Calculated results with some random noise added

Compound & Symmetry & Case & Functional & Remark & Result \\
\hline
β-gallium oxide & - & pair made of a Zn substitutional on Ga and a Li interstitial defect (Zn_Ga–Li_i) & approximate HSE06 & - & binding energy (positive if they attract) (Zn_Ga(+1) + Li_i(+1) → Zn_Ga–Li_i(+2)) -0.6 eV \\
carbon (C) & Fd-3m, No. 227 & pair made of a substitutional Ge impurity and the C self-interstitial (Ge_C–C_i) & approximate HSE06 & - & binding energy (positive if they attract) (Ge_C(0) + C_i(0) → Ge_C–C_i(0)) 1.05 eV \\
monoclinic hafnium oxide & P2_1/c, No. 14 & pair made of an Al substitutional on Hf and a Li interstitial defect (Al_Hf–Li_i) & approximate HSE06 & - & binding energy (positive if they attract) (Al_Hf(-1) + Li_i(+1) → Al_Hf–Li_i(0)) 0.8 eV \\
diamond cubic silicon & Fd-3m, No. 227 & pair made of a substitutional In impurity and a substitutional S impurity (InSi–SSi) & approximate HSE06 & - & binding energy (positive if they attract) (In_Si(-1) + S_Si(+2) → In_Si–S_Si(+1)) 1.76 eV \\
alpha-quartz GeO2 & P3121 & Al on Ge's site next to interstitial H & approximate HSE06 & - & binding energy (positive if they attract) (Fermi level at the host's own trapped hole's level) 0.12 eV \\
zinc-blende SiGe & F-43m & B on Si's site next to P on Si's site, an ordered alloy & approximate HSE06 & B_Si–P_Si(0) can rearrange into a lower defect; B_Si(-1) can rearrange into a lower defect; P_Si(+1) can rearrange into a lower defect & binding energy (positive if they attract) (between neutral defects) 1.34 eV \\
HfZrO4 & Pc & C on O's site next to N on O's site, an ordered alloy & approximate HSE06 & a level of C_O–N_O may be missing & binding energy (positive if they attract) (C_O(-2) + N_O(-1) → C_O–N_O(-3)) -0.37 eV \\
tetragonal strontium titanate & - & pair made of a Mg substitutional on Ti and a Nb substitutional on Ti (MgTi–NbTi) & approximate HSE06 & sensitive to the host's soft mode; the perfect host can distort, which the reference lacks; the host may rearrange around Mg_Ti–Nb_Ti(+1); the host may rearrange around Mg_Ti(0) & binding energy (positive if they attract) (Fermi level at the host's own trapped hole's level) -0.31 eV \\
β-silicon nitride & - & pair made of a Si-on-N antisite defect and a Si-on-N antisite defect (SiN–SiN) & approximate HSE06 & - & binding energy (positive if they attract) (Fermi level at mid-gap) 3.09 eV \\
bixbyite yttrium oxide & - & pair made of the O self-interstitial and the O self-interstitial (O_i–O_i) & approximate HSE06 & - & binding energy (positive if they attract) (O_i(0) + O_i(+1) → O_i–O_i(+1)) 0.3 eV \\
h-BN & P63/mmc & Al on B's site next to a vacancy of N & approximate HSE06 & - & binding energy (positive if they attract) (Al_B(0) + v_N(+1) → Al_B–v_N(+1)) 2.59 eV \\
quartz (silica) & P3_221, No. 154 & pair made of a C substitutional on O and a P substitutional on Si (CO–PSi) & approximate HSE06 & the host may rearrange around C_O–P_Si(+3); C_O–P_Si(+3) may not be converged & binding energy (positive if they attract) (C_O(+2) + P_Si(+1) → C_O–P_Si(+3)) -1.75 eV \\
CuAu-I ordered In0.5Ga0.5As & P-4m2, No. 115 & pair made of a Si substitutional on Ga and a Ga-site vacancy (SiGa–VGa), long-range-ordered alloy & approximate HSE06 & Si_Ga–v_Ga(-2) can rearrange into a lower defect; Si_Ga–v_Ga can rearrange into a lower defect; v_Ga can rearrange into a lower defect & binding energy (positive if they attract) (Si_Ga(+1) + v_Ga(-3) → Si_Ga–v_Ga(-2)) 0.73 eV \\
zincblende cadmium telluride & - & pair made of a Ga substitutional on Cd and a Te-site vacancy (GaCd–VTe) & approximate HSE06 & - & binding energy (positive if they attract) (between neutral defects) 0.2 eV \\
alpha-tin monoxide & - & pair made of a N substitutional on O and a Na substitutional on Sn (NO–NaSn) & approximate HSE06 & - & binding energy (positive if they attract) (between neutral defects) -0.98 eV \\
anatase titanium dioxide & - & pair made of a Mg substitutional on Ti and a N substitutional on O (MgTi–NO) & approximate HSE06 & - & binding energy (positive if they attract) (Mg_Ti(-2) + N_O(+4) → Mg_Ti–N_O(+2)) 1.03 eV \\
MgO & Fm-3m & Na on Mg's site next to a vacancy of O & approximate HSE06 & - & binding energy (positive if they attract) (Na_Mg(-1) + v_O(+2) → Na_Mg–v_O(+1)) 1.37 eV \\
alpha-gallium nitride & - & pair made of a Li substitutional on Ga and a Be interstitial defect (Li_Ga–Be_i) & approximate HSE06 & Li_Ga–Be_i can rearrange into a lower defect & binding energy (positive if they attract) (Li_Ga(-1) + Be_i(+2) → Li_Ga–Be_i(+1)) 2.99 eV \\
2H-tungsten diselenide & - & selenium–tungsten divacancy (VSe–VW) & approximate HSE06 & - & binding energy (positive if they attract) (v_Se(0) + v_W(0) → v_Se–v_W(0)) 1.8 eV \\
hafnon (hafnium silicate) & - & pair made of a N substitutional on O and a N substitutional on O (NO–NO) & approximate HSE06 & - & binding energy (positive if they attract) (N_O(0) + N_O(0) → N_O–N_O(0)) 1.47 eV \\
cubic indium phosphide & F-43m, No. 216 & pair made of a Zn substitutional on In and a H interstitial defect (Zn_In–H_i) & approximate HSE06 & - & binding energy (positive if they attract) (between neutral defects) 2.35 eV \\
m-zirconia & - & pair made of an Al substitutional on Zr and a Sc substitutional on Zr (AlZr–ScZr) & approximate HSE06 & the host may rearrange around Al_Zr–Sc_Zr(0) & binding energy (positive if they attract) (Al_Zr(0) + Sc_Zr(0) → Al_Zr–Sc_Zr(0)) 0.59 eV \\
diamond-cubic Ge & Fd-3m & C on Ge's site next to P on Ge's site & approximate HSE06 & - & binding energy (positive if they attract) (C_Ge(0) + P_Ge(+1) + 2 e⁻ → C_Ge–P_Ge(-1)) -0.32 eV \\
cassiterite (tin dioxide) & - & pair made of a F substitutional on O and a Ta substitutional on Sn (FO–TaSn) & approximate HSE06 & - & binding energy (positive if they attract) (F_O(+1) + Ta_Sn(+1) → F_O–Ta_Sn(+2)) -0.44 eV \\
gallium antimonide-I & - & pair made of a Te substitutional on Sb and a Ga-site vacancy (TeSb–VGa) & approximate HSE06 & - & binding energy (positive if they attract) (between neutral defects) 1.17 eV \\
2H-molybdenum disulfide & - & pair made of a N substitutional on S and a S-site vacancy (NS–VS) & approximate HSE06 & - & binding energy (positive if they attract) (between neutral defects) 1.32 eV \\
IGZO (InGaZnO4) & P2/m, No. 10 & pair made of a Ga-site vacancy and a H interstitial defect (V_Ga–H_i), long-range-ordered alloy & approximate HSE06 & v_Ga can rearrange into a lower defect & binding energy (positive if they attract) (v_Ga(-3) + H_i(+1) → v_Ga–H_i(-2)) 2.68 eV \\